Machine-learning estimates, not calculations

- cubic TiRu(100)/cubic InAs(100): ML-estimated r²SCAN+rVV10 (remark: this method failed a lab check: work of separation) work of separation W$_{sep}$ 3.36 J m-2
- P42/mnm TiO2(101) on P-3m1 Pr2O2S(0001): ML-estimated r²SCAN+rVV10 work of separation W$_{sep}$ 1.35 J m-2
- WSi-terminated W$_{5}$Si$_{3}$(110)/Sb(0001) interface: ML-estimated r²SCAN+rVV10 (remark: this method has passed no lab check, and failed one on pairs that react) work of separation W$_{sep}$ 2.21 J m-2
- Fm-3m Pt(110) on Pnma LaInO3(100): ML-estimated r²SCAN+rVV10 (remark: this method failed a lab check: work of separation) work of separation W$_{sep}$ 2.07 J m-2
- rhombohedral GeSb$_{2}$Te$_{4}$(0001)/chalcopyrite AgGaTe$_{2}$(110): ML-estimated r²SCAN+rVV10 work of separation W$_{sep}$ 0.2 J m-2
- hexagonal Zn(0001)/orthorhombic Ca$_{2}$SiO$_{4}$(100): ML-estimated r²SCAN+rVV10 (remark: this method failed a lab check: work of separation) work of separation W$_{sep}$ 0.8 J m-2
- P-3m1 Ag2F(10-10) on Fdd2 Sr3P4(100): ML-estimated r²SCAN+rVV10 (remark: this method failed a lab check: work of separation) work of separation W$_{sep}$ 2.08 J m-2
- cubic BaF$_{2}$(110)/tetragonal AlInAs$_{2}$(112) [zincblende (110)]: ML-estimated r²SCAN+rVV10 work of separation W$_{sep}$ 0.89 J m-2
- Im-3m Na(100) on P63/mmc Ti(10-11): ML-estimated r²SCAN+rVV10 work of separation W$_{sep}$ 1.09 J m-2
- monoclinic Ti$_{8}$Se$_{3}$(001)/rhombohedral RbDyO$_{2}$(10$\bar{1}$4): ML-estimated r²SCAN+rVV10 (remark: this method failed a lab check: work of separation) work of separation W$_{sep}$ 1.37 J m-2
- α-Ga(001)/cubic NaF(100): ML-estimated r²SCAN+rVV10 (remark: this method failed a lab check: work of separation) work of separation W$_{sep}$ 0.31 J m-2
- cubic TiPtGe(110)/spinel ZnRh$_{2}$O$_{4}$(110): ML-estimated r²SCAN+rVV10 work of separation W$_{sep}$ 4.23 J m-2
- tetragonal HfSiS(001)/fcc Pt(111): ML-estimated r²SCAN+rVV10 work of separation W$_{sep}$ 1.79 J m-2
- tetragonal YSi$_{2}$(001)/cubic YN(100): ML-estimated r²SCAN+rVV10 (remark: this method failed a lab check: work of separation) work of separation W$_{sep}$ 1.5 J m-2
- bcc Ra(100)/hexagonal HfB$_{2}$(11$\bar{2}$0): ML-estimated r²SCAN+rVV10 work of separation W$_{sep}$ 1.96 J m-2
- tetragonal Cu$_{2}$S(100)/orthorhombic LaFeO$_{3}$(100): ML-estimated r²SCAN+rVV10 work of separation W$_{sep}$ 0.69 J m-2